Machine-learning estimates, not calculations

Crystal  Symmetry  System  Method  Remark  Result
C  Fd-3m  1NN complex of Si substituting for C with a single Sc atom replacing C  ML-predicted HSE06  -  binding energy when E_F lies at the valence band's top 1.49 eV
alpha-quartz SiO2  -  O-on-Si substitution and Hf at a site normally held by Si side by side  ML-HSE06  -  binding energy for Hf_Si(0) + O_Si(+2) → Hf_Si–O_Si(+2) 0.97 eV
hexagonal La2O3  -  complex of substitutional Zn on the La sublattice and interstitial Li  estimated HSE06  -  binding energy (positive if they attract) (Zn_La(0) + Li_i(+1) → Zn_La–Li_i(+1)) 0.65 eV
InP  -  interstitial Pt, q = +2, zinc-blende  estimated r2SCAN  -  kinetic barrier to long-range diffusion 1.12 eV
zinc-blende SiGe  -  nearest-neighbour configuration of F at an interstitial site and the Al-on-Si substitution, an ordered alloy  estimated HSE06  -  binding energy (positive if they attract) (between neutral defects) 1.36 eV
β-Si3N4  -  La on Si's site next to interstitial Be  ML-estimated HSE06  shallow levels aren't counted  +1/-1 level below the conduction band minimum 1.57 eV
wurtzite AlN  -  B on Al's site next to interstitial Co  ML-predicted HSE06  -  binding energy (Fermi level at mid-gap) 0.79 eV
α-Al2O3  R-3c  single Lu atom replacing Al directly beside In on the Al sublattice  surrogate HSE06  -  charge-conserving binding energy for In_Al(0) + Lu_Al(0) → In_Al–Lu_Al(0) 0.04 eV
4H-SiC  -  S on C's site next to interstitial Cr  ML-predicted HSE06  -  binding energy, neutral complex from neutral partners 1.19 eV
2H-WSe2  -  I_Se-Sc_W pair  surrogate HSE06  -  binding energy of the neutral pair 1.98 eV
diamond-cubic Ge  -  Li atom at an interstitial site beside substitutional S on the Ge sublattice  estimated HSE06  -  neutral-state association energy 0.61 eV
CuAu-I ordered InGaAs2  -  nearest-neighbour pair of substitutional K on the In site and one Fe atom in place of a host In atom, an ordered alloy  estimated HSE06  shallow levels aren't counted  location of ε(0/-1) above the valence band edge 0.22 eV
quartz-type GeO2  -  Ti on Ge's site next to interstitial Ge  ML-estimated HSE06  -  binding energy (Fermi level at the conduction band's bottom) 0.61 eV
monoclinic ZrO2  P21/c  complex of Ba substituting for Zr and substitutional W on the Zr sublattice  estimated HSE06  -  binding energy (positive if they attract) (Ba_Zr(-2) + W_Zr(+2) → Ba_Zr–W_Zr(0)) 1.21 eV
silicon  -  nearest-neighbour pair of the Cu_i defect and an interstitial Cu atom  ML-HSE06  -  equilibrium binding energy at mid-gap -0.19 eV
Si2N2O  Cmc21  nearest-neighbor pair of a Na atom at an interstitial site and a P_Si substitution  ML-HSE06  shallow levels aren't counted  0/-2 charge-state transition energy above the VBM 5.2 eV
β-Ga2O3  -  substitutional Sr on the Ga sublattice beside N on the O site  ML-estimated HSE06  -  association energy for N_O(0) + Sr_Ga(-1) → N_O–Sr_Ga(-1) -0.39 eV
cubic Y2O3  -  Cl_O-La_Y complex  surrogate HSE06  shallow levels aren't counted  transition level for +1/0 relative to the VBM 4.93 eV
InGaZnO4  P2/m  In-on-Zn substitution immediately neighbouring one Ba atom in place of a host Ga atom, an ordered alloy  ML-estimated HSE06  -  defect-pair binding energy for Ba_Ga(+1) + In_Zn(+1) → Ba_Ga–In_Zn(+2) -0.19 eV
rock-salt MgO  -  Ti-on-Mg substitution paired with a single Ni atom replacing Mg at nearest-neighbour distance  estimated HSE06  -  complex binding energy with E_F at the conduction band's bottom 0.38 eV
zinc-blende GaAs  F-43m  complex of Ge replacing a Ga atom and a P atom occupying an As site  surrogate HSE06  -  neutral complex dissociation energy -0.02 eV
anatase TiO₂  -  vanadium in an interstitial position complexed with P substituting for O  ML-predicted HSE  shallow levels aren't counted  transition level above valence band (+1/0) 3.07 eV
wurtzite ZnO  P63mc  extra, interstitial O atom beside P substituting for O  ML-HSE06  shallow levels aren't counted  energy of the 0/-1 transition above the valence band top 1.98 eV
bulk 2H-MoS2  -  nearest-neighbor pair of N in place of one S atom and a La atom occupying a Mo site  ML-estimated HSE06  -  energy gain upon La_Mo(0) + N_S(0) → La_Mo–N_S(0) 1.03 eV
rutile SnO2  P42/mnm  N on O's site next to Si on Sn's site  ML-estimated HSE06  shallow levels aren't counted  CBM-referenced depth of ε(+3/+2) 1.64 eV
Hf0.5Zr0.5O2 in hafnia's polar orthorhombic form, with Hf and Zr in alternate (001) planes  -  Ga_Hf-Li_Hf pair  estimated HSE06  -  binding energy of the pair in charge state 0 1.18 eV
CdTe  F-43m  interstitial Si atom in the -2 charge state, zinc-blende  ML-estimated r2SCAN  -  kinetic barrier to long-range diffusion 0.84 eV
ZnSe  F-43m  Zr_i^+2, zinc-blende  ML-r2SCAN  -  kinetic barrier to long-range diffusion 1.31 eV
monoclinic HfO2  -  Cu on the Hf sublattice as a nearest neighbour of the Ca_Hf substitutional defect  estimated HSE06  shallow levels aren't counted  CBM-referenced depth of ε(-4/-5) 1.94 eV
In2O3  -  mobile interstitial As with charge -1, bixbyite  ML-predicted r2SCAN  -  activation energy for migration 1.55 eV
zircon (ZrSiO4)  -  complex of B occupying one Si site and the Hf_Zr substitutional defect at nearest-neighbour separation  ML-predicted HSE06  -  fixed-charge binding energy (q = +1) 0.16 eV
bixbyite Sc2O3  -  Cu on the Sc site paired with substitutional P on the Sc sublattice  ML-estimated HSE06  shallow levels aren't counted  ε(0/-2) − E_V 4.31 eV